Output of a DFT surrogate for real and hypothetical materials (not calculations):

cubic VSb3Te4As3P in P2_13, #198 was studied in ML-r2SCAN, where its estimated change in band gap per unit volumetric strain equals 1.0 eV.
Within ML-r2SCAN, trigonal BaSrLu4O8 in P-31m, #162 is found to have an energy separation ΔE to the next valence band of 0.01 eV.
Within ML-r2SCAN, orthorhombic Ta4Rh9Pt7 in Pmm2, #25 is found to have an imaginary relative permittivity (2nk) at 633 nm of 31.
Within ML-r2SCAN shifted to the HSE06 gap, trigonal CaVTaO6 in P-31c, #163 is found to have an optical birefringence at 589 nm of 0.25.